Surrogate-model predictions for known or invented materials

KNaLaNbO5 (No. 129), magnesium replacing sodium, at the chemical potential limit most favorable to the defect by ML-r²SCAN with HSE06 band edges (remark: further charges may be stable) → energy of defect formation with the Fermi level at the gap centre -1.0 eV
BaRu8O16 (Pc) by ML-r2SCAN meta-GGA → estimated band gap 0.0 eV
film of ZrVSi on CdTe(110) by ML-r2SCAN meta-GGA → interface energy E_int 0.6 J m⁻²
CdGa4P4Se (No. 160), phosphorus-site vacancy by ML-DD-RSH-CAM (remark: further charges may be stable) → (0/−) level relative to the valence band maximum 1.4 eV
Nb2Te (P4/nmm) by ML-r²SCAN+rVV10 → plasma frequency ωp 2.5 eV
CaMg2Cd5Te8(10-10) surface (No. 147) by ML-r²SCAN+rVV10 → valence band maximum below the vacuum level 5.7 eV
Zn14InGa3O20 (No. 36), neutral oxygen-site vacancy, O-rich growth conditions by ML-r²SCAN+U → E_f 3.8 eV
β-(Al0.625Ga0.375)2O3/β-Ga2O3 heterostructure (substrate: β-Al0.25In0.25Ga1.5O3(−201)) by an ML model of a dielectric-dependent hybrid+SOC (remark: this method failed a lab check) → valence band step from β-Ga2O3 to β-Al1.25Ga0.75O3 -0.2 eV
amorphous SiO2/HfO2 with an oxide layer of 50% Ge and 50% Sc, at 3.6×10¹⁴ cations/cm² by ML-r2SCAN meta-GGA (remark: a learned potential made the glass; this method failed a lab check; the HfO2 is largely crystalline) → ΔVT -0.09 V
tetragonal NiF2(110)/cubic SrTiO3(100) heterojunction, coincidence cell 3 by ML-r²SCAN+rVV10 with HSE06 band edges → valence band step from SrTiO3 to NiF2 -0.8 eV
Mn6Si6Ni11Ge(112) surface (No. 63) by ML-r2SCAN meta-GGA → r²SCAN adsorption energy of N -0.5 eV
FCuSn(111) surface (No. 70) by an ML model of the study of adsorption in HSE06 (starting from r²SCAN's structures) → HSE06-calculated hydrogen adsorption energy ΔE_H 0.0 eV
ZnP2O6 (C2/c), Cd on Zn's site by ML-DD-RSH-CAM (remark: further charges may be stable) → (+/0) level relative to the valence band maximum 2.5 eV
Y3Mg3CuGe2 (No. 189) by ML-r2SCAN meta-GGA → formation enthalpy -0.6 eV/atom
ZrGe2N4(001) surface (No. 91) by ML-r2SCAN meta-GGA → valence band maximum below the vacuum level 5.3 eV
Ga2AsP (P-4m2), (100) surface by an ML model of the study of adsorption in HSE06 (starting from r²SCAN's structures) → CO adsorption energy (HSE06) -0.3 eV
Ge2Y2Te5 (P-3m1), neutral Te vacancy, Te-rich by ML-r²SCAN+rVV10 → E_f 2.5 eV
Nb3Ga (Pm-3n) by ML-r2SCAN meta-GGA → bulk modulus B 173 GPa
HfGe2O6(010) surface (No. 58) by ML-r2SCAN meta-GGA → valence band maximum below the vacuum level 8.1 eV
amorphous BeSiO3 deposited on GaN by ML-r²SCAN with hybrid band edges (remark: a learned potential made the glass; this method failed a lab check) → electron injection barrier 4.0 eV
Ca3MgAl10Cu4 (No. 6) by ML-r2SCAN meta-GGA → formation enthalpy -0.3 eV/atom
amorphous 55.4ZrO2·21.5SrO·20.5SiO2·2.6Y2O3 by ML-r2SCAN meta-GGA (remark: a learned potential made the glass) → static dielectric constant ε0 16
CdIn2S4 (No. 82) by ML-r²SCAN+rVV10 → hole effective mass 1.1 m₀
LiNb2Te4 (Pm) by ML-r²SCAN+rVV10 → bulk modulus B 44 GPa